Predictions of a model fitted to DFT for real and hypothetical materials.

compound; space group; system; functional; remark; trap level Et − Ev (0/-) [eV]
Na2MgSnS4; P2/m, no. 10; P_S; ML-r2SCAN with HSE06 band edges; further charges may be stable; 1.2